Within ML-RPBE, Hf$_8$CuAu$_3$(221) surface in P4/mmm is found to have a RPBE ΔE$_{ads}$(*H) of -0.88 eV.
Within ML-RPBE, CsB$_{15}$S$_2$(0001) surface in P-3 is found to have a RPBE ΔE$_{ads}$(*H) of 0.51 eV.
Within ML-r2SCAN, PrSbS$_2$(0001) surface in R-3m is found to have a DFT-r2SCAN adsorption energy of atomic chlorine of -0.40 eV.
Ca$_3$Sc$_3$Zn$_3$Rh(10-1) surface in P2$_1$/m was studied in an ML model of the study of adsorption in HSE06+D4 (starting from r2SCAN+rVV10's structures), where its S* adsorption energy ΔE$_{ads}$ (hybrid DFT, HSE06+D4) equals -3.42 eV.
Ga$_2$Si$_5$Te$_2$Os$_4$(211) surface in P-4n2 was studied in ML-RPBE, where its OOH adsorption energy (RPBE) equals 2.88 eV.
The (14-50) surface of Zr6CCl12 in R-3 was studied in an ML model of the study of adsorption in HSE06+D4 (starting from r2SCAN's structures), where its E$_{ads}$ of H$_2$O (HSE06+D4) equals -0.88 eV.
Gd$_3$CoO$_6$(111) surface in Ia-3 was studied in an ML model of the study of adsorption in HSE06+D4 (starting from r2SCAN's structures), where its E$_{ads}$ of H$_2$O (HSE06+D4) equals -1.01 eV.
Within ML-RPBE, the (001) surface of Co7TiO12 in P1 is found to have an OH adsorption energy (RPBE) of 0.65 eV.
Within ML-r2SCAN, Y$_{16}$Th$_4$C$_{15}$N$_5$(11-2) surface in C2/m is found to have a DFT-r2SCAN adsorption energy of atomic fluorine of -3.07 eV.
Ca$_2$FeAuN(100) surface in P4/mmm was studied in ML-RPBE, where its RPBE ΔE$_{ads}$(*O) equals -1.61 eV.
The (001) surface of Hf3N4 in P21/m was studied in ML-RPBE, where its RPBE ΔE$_{ads}$(*C) equals 3.40 eV.
Within ML-BEEF-vdW, on RPBE's structures, NbRhSi(013) surface in Pnma is found to have a BEEF-vdW hydrogen adsorption energy E$_{ads}$ of -0.68 eV.
Within ML-r2SCAN, HfTi$_2$NbC$_4$(110) surface in P2/m is found to have a DFT-r2SCAN adsorption energy of atomic fluorine of -1.20 eV.
Within an ML model of the study of adsorption in HSE06+D4 (starting from r2SCAN's structures), Ir$_2$MnSn(010) surface in Cmcm is found to have an E$_{ads}$ of CO (HSE06+D4) of -2.01 eV.
Within ML-r2SCAN, PdPt$_2$Bi(001) surface in Imma is found to have a DFT-r2SCAN adsorption energy of atomic hydrogen of -0.52 eV.
Within an ML model of the study of adsorption in HSE06 (starting from r2SCAN+rVV10's structures), the (001) surface of Ag2CdSiSe4 in I-42m is found to have a HSE06 ΔE$_{ads}$(O) of 1.79 eV.
Within ML-RPBE, the (10-11) surface of Sb2Te5 in R-3m is found to have a RPBE ΔE$_{ads}$(*O) of 1.53 eV.
Y$_7$Zr$_6$Zn$_4$Co$_3$(010) surface in Cmcm was studied in an ML model of the study of adsorption in HSE06+D4 (starting from r2SCAN's structures), where its E$_{ads}$ of CO (HSE06+D4) equals -3.19 eV.
Within an ML model of the study of adsorption in HSE06+D4 (starting from r2SCAN's structures), Ti$_5$Nb$_4$Si$_3$Ge$_2$N(20-1) surface in P1 is found to have a H* adsorption energy ΔE$_{ads}$ (hybrid DFT, HSE06+D4) of -1.25 eV.
The (311) surface of Co3Ir in Fm-3m was studied in an ML model of the study of adsorption in HSE06+D4 (starting from r2SCAN's structures), where its E$_{ads}$ of H$_2$O (HSE06+D4) equals -0.69 eV.
Within an ML model of the study of adsorption in HSE06 (starting from r2SCAN+rVV10's structures), RhBiGa(010) surface in Pmn2$_1$ is found to have a HSE06 ΔE$_{ads}$(S) of -0.27 eV.
TaPt$_2$(110) surface in I4/mmm was studied in ML-RPBE, where its RPBE ΔE$_{ads}$(*O) equals -0.47 eV.
Within an ML model of the study of adsorption in HSE06 (starting from r2SCAN's structures), the (01-12) surface of Sc3Si4Sn in R-3m is found to have a HSE06 ΔE$_{ads}$(H) of -0.46 eV.
Within ML-RPBE, the (10-11) surface of Sc3V2C4 in R-3m is found to have a RPBE ΔE$_{ads}$(*H) of -1.05 eV.
Within an ML model of the study of adsorption in HSE06+D4 (starting from r2SCAN's structures), Pd$_2$CuAu(101) surface in P4/mmm is found to have a H* adsorption energy ΔE$_{ads}$ (hybrid DFT, HSE06+D4) of -0.63 eV.
Within an ML model of the study of adsorption in HSE06 (starting from r2SCAN+rVV10's structures), K$_4$P$_2$O$_6$·4H$_2$O(001) surface in P2$_1$/c is found to have a CO adsorption energy (HSE06) of -0.17 eV.
Within an ML model of the study of adsorption in HSE06 (starting from r2SCAN's structures), Pt$_2$HgPo$_3$(10-11) surface in P-3m1 is found to have a HSE06 ΔE$_{ads}$(H) of 0.06 eV.
Li$_4$C$_4$Bi(0001) surface in P-3m1 was studied in ML-RPBE, where its RPBE ΔE$_{ads}$(*S) equals -0.32 eV.
Ag$_2$AuSn$_4$(001) surface in C2/m was studied in ML-RPBE, where its NH$_2$ adsorption energy (RPBE) equals 0.38 eV.
MgLa$_4$O$_6$(130) surface in Cmcm was studied in ML-r2SCAN, where its DFT-r2SCAN adsorption energy of atomic sulfur equals -3.23 eV.
Within ML-RPBE, the (3-2-12) surface of MgPt4Al3 in R3 is found to have a RPBE ΔE$_{ads}$(*N) of 0.53 eV.
Within an ML model of the study of adsorption in HSE06+D4 (starting from r2SCAN+rVV10's structures), CuHgZnScTe$_4$(112) surface in I-4 is found to have a S* adsorption energy ΔE$_{ads}$ (hybrid DFT, HSE06+D4) of -0.25 eV.